Estimates for ideal, clean interfaces

Calculations on I4/mmm MoSi2(101) on Cmcm YSi(010) with surrogate r2SCAN+rVV10 yield a work of separation of 2.82 J/m².
With surrogate r2SCAN+rVV10, we obtain for BaHCl (101) covered by Pd (100) (remark: this method failed a lab check: work of separation) a work of separation of 1.41 J/m².
With surrogate r2SCAN+rVV10, we obtain for P63/mmc Ti(0001) on Cmcm BaPd(111) a work of separation of 2.51 J/m².
With surrogate r2SCAN+rVV10, we obtain for K2O (111) covered by body-centered cubic W (111) (remark: this method failed a lab check: work of separation) a work of separation of 2.23 J/m².
With surrogate r2SCAN+rVV10, we obtain for Li (110) covered by V3Si (111) a work of separation of 2.01 J/m².
Calculations on TaC (100) covered by Bi (0001) with surrogate r2SCAN+rVV10 yield a work of separation of 0.78 J/m².
With surrogate r2SCAN+rVV10, we obtain for Ag (111) covered by Mg (10-11) a work of separation of 1.92 J/m².
With surrogate r2SCAN+rVV10, we obtain for InN (10-10) covered by B6P (01-12) a work of separation of 2.93 J/m².
With surrogate r2SCAN+rVV10, we obtain for R-3c Al6Ge5(10-11) on R-3 CaPdF6(01-12) a work of separation of 4.21 J/m².
Calculations on BaHI (001) covered by YbHg (110) with surrogate r2SCAN+rVV10 (remark: this method failed a lab check: work of separation) yield a work of separation of 0.43 J/m².
With surrogate r2SCAN+rVV10, we obtain for Ti6O (0001) covered by PtIn2 (111) a work of separation of 2.81 J/m².
Calculations on Ni2In3 (01-11) covered by Co2FeAl (100) with surrogate r2SCAN+rVV10 yield a work of separation of 2.73 J/m².
With surrogate r2SCAN+rVV10, we obtain for Cu2HgSiTe4 (001) covered by SmSF (001) a work of separation of 0.42 J/m².
Calculations on InGaO3 (10-12) covered by ZrRu (110) with surrogate r2SCAN+rVV10 (remark: this method failed a lab check: work of separation) yield a work of separation of 3.34 J/m².
Calculations on Ag (100) covered by MoC (10-10) with surrogate r2SCAN+rVV10 yield a work of separation of 2.67 J/m².
Calculations on Pnma YCuS2(100) on P-3m1 CaZn2As2(10-11) with surrogate r2SCAN+rVV10 yield a work of separation of 0.55 J/m².
Calculations on ZnSe2 (100) covered by Ta5B6 (010) with surrogate r2SCAN+rVV10 (remark: this method failed a lab check: work of separation) yield a work of separation of 2.15 J/m².
With surrogate r2SCAN+rVV10, we obtain for CdTe (110) covered by HoMg (110) (remark: this method failed a lab check: work of separation) a work of separation of 1.61 J/m².
With surrogate r2SCAN+rVV10, we obtain for I4/mmm Na2HgO2(110) on Pnma GeS(100) a work of separation of 0.45 J/m².
Calculations on Al2TiO5 (010) covered by MgV2O6 (001) with surrogate r2SCAN+rVV10 yield a work of separation of 1.19 J/m².
Calculations on ZrTe (10-11) covered by Cu (111) with surrogate r2SCAN+rVV10 yield a work of separation of 2.47 J/m².
With surrogate r2SCAN+rVV10, we obtain for Nb3Si (100) covered by Zr2Ni (101) a work of separation of 3.81 J/m².
Calculations on bixbyite-type Pr2O3 (110) covered by body-centered cubic W (110) with surrogate r2SCAN+rVV10 (remark: this method failed a lab check: work of separation) yield a work of separation of 1.89 J/m².
With surrogate r2SCAN+rVV10, we obtain for Bi12SiO20 (100) covered by CaO (100) a work of separation of 0.85 J/m².
With surrogate r2SCAN+rVV10, we obtain for P42/mnm CoF2(100) on Fm-3m Li3Sb(111) a work of separation of 1.12 J/m².
Calculations on MnPS3 (001) covered by Nb2C (011) with surrogate r2SCAN+rVV10 (remark: this method failed a lab check: work of separation) yield a work of separation of 1.79 J/m².
With surrogate r2SCAN+rVV10, we obtain for LaS (100) covered by TaTe4 (100) a work of separation of 1.17 J/m².
Calculations on KAs (010) covered by Zr (0001) with surrogate r2SCAN+rVV10 (remark: this method failed a lab check: work of separation) yield a work of separation of 1.01 J/m².
Calculations on body-centered cubic W (110) covered by MnPd (110) with surrogate r2SCAN+rVV10 yield a work of separation of 4.24 J/m².
Calculations on Dy (10-10) covered by Mg (0001) with surrogate r2SCAN+rVV10 yield a work of separation of 1.54 J/m².
Calculations on Bi2MgO6 (110) covered by Ti3Se4 (10-10) with surrogate r2SCAN+rVV10 (remark: this method failed a lab check: work of separation) yield a work of separation of 4.33 J/m².
With surrogate r2SCAN+rVV10, we obtain for Ti (10-11) covered by Ta2Se3 (10-1) a work of separation of 2.46 J/m².